Machine-learning estimates, not calculations

orthorhombic Ca3VN3 (010) grown on trigonal ZrSe2 (0001) by ML-estimated r²SCAN+rVV10 -> work of separation 0.9 J/m^2
Si-ended W5Si3-structured Mo5Si3 (110) with a Ce (111) overlayer by ML-estimated r²SCAN+rVV10 (remark: this method has passed no lab check, and failed one on pairs that react) -> work of separation 3.1 J/m^2
P21/c NdS2(100) on P4/nmm PbClF(001) by ML-estimated r²SCAN+rVV10 -> work of separation 0.8 J/m^2
bcc Ta (110) grown on cubic FeNi3 (100) by ML-estimated r²SCAN+rVV10 -> work of separation 5.4 J/m^2
Fm-3m SrF2(110) on I4/mcm TlInSe2(211) by ML-estimated r²SCAN+rVV10 -> work of separation 0.4 J/m^2
hexagonal Ta4AlC3 (0001) grown on orthorhombic Ru5Si3 (110) by ML-estimated r²SCAN+rVV10 -> work of separation 5.3 J/m^2
hexagonal FeSn (0001) grown on hexagonal Ho (0001) by ML-estimated r²SCAN+rVV10 -> work of separation 3.3 J/m^2
hexagonal Re (10-10) grown on tetragonal GeO2 (100) by ML-estimated r²SCAN+rVV10 (remark: this method failed a lab check: work of separation) -> work of separation 3.5 J/m^2
bcc Na (111) grown on cubic LaPb3 (111) by ML-estimated r²SCAN+rVV10 -> work of separation 0.8 J/m^2
tetragonal WB (112) grown on monoclinic MgV2O6 (001) by ML-estimated r²SCAN+rVV10 (remark: this method failed a lab check: work of separation) -> work of separation 1.1 J/m^2
hexagonal NbSi2 (0001) grown on cubic GaAs (111)B by ML-estimated r²SCAN+rVV10 (remark: this method failed a lab check: work of separation) -> work of separation 1.8 J/m^2
Pm-3n Nb3Sn(111) on P-3m1 SrZn2As2(0001) by ML-estimated r²SCAN+rVV10 (remark: this method failed a lab check: work of separation) -> work of separation 2.6 J/m^2
Pnma NiGe(101) on Pbam Ru5Si3(100) by ML-estimated r²SCAN+rVV10 -> work of separation 3.9 J/m^2
hexagonal Ru2B3 (10-12) grown on β′-NbRu (101) by ML-estimated r²SCAN+rVV10 -> work of separation 5.5 J/m^2
Rh(111) on MgF2(100) (rutile structure) by ML-estimated r²SCAN+rVV10 (remark: this method failed a lab check: a work of adhesion's change between two substrates) -> work of separation 0.4 J/m^2
tetragonal Fe2B (001) grown on scheelite CaWO4 (001) by ML-estimated r²SCAN+rVV10 (remark: this method failed a lab check: work of separation) -> work of separation 1.4 J/m^2